Values estimated by a neural network for real and hypothetical materials

Calculations on K3Cu2PbI3Cl4 (P-1) with ML-r2SCAN and r2SCAN+rVV10 yield a static dielectric constant of 9.8. Calculations on rhombohedral LiCu3H6Se8O24 (R-3, #148) with ML-r2SCAN+U yield an electron effective mass of 26.5 m_e. With ML-r2SCAN, we obtain for a dilute Ti impurity in bcc vanadium metal a heat of solution from its element of 0.38 eV. With ML-r2SCAN, we obtain for Zr2TcTl (P4/mmm) an estimated band gap of 0.00 eV. With ML-HSE06, we obtain for Mg6InAg4SnAu6 (R3m) an estimated band gap of 0.00 eV. Calculations on melt-quenched amorphous Te0.71Ge0.16Y0.13 with ML-r2SCAN+rVV10 (remark: a learned potential made the glass) yield a formation energy of -0.20 eV/atom. Calculations on melt-quenched amorphous S0.52As0.25Se0.23 with ML-r2SCAN+D3 (remark: a learned potential made the glass) yield a formation energy of 0.02 eV/atom. Calculations on a R-3m Sb(0001)/P2_1/m Nb2Se3(10-1) junction with ML-r2SCAN+rVV10 (remark: this method failed a lab check) yield a work of separation of 0.35 J/m². With ML-HSE06, we obtain for the (01-11) surface plane of trigonal HfGaSe3 (P-3m1, #164) (from the bulk band edges) an ionization potential of 5.58 eV. With ML-r2SCAN+rVV10, we obtain for amorphous Si77Al17Ti6 oxide (remark: a learned potential made the glass) a Young's modulus of 70 GPa. With ML-r2SCAN+rVV10, we obtain for the (10-2) surface plane of monoclinic strontium monoaluminate (SrAl2O4) (P2_1/c, #14) an ionization potential of 5.39 eV. Calculations on a P4/mbm Mo3B2(100)/I4/mmm CaO2(001) junction with ML-r2SCAN+rVV10 (remark: this method failed a lab check) yield a work of separation of 6.26 J/m².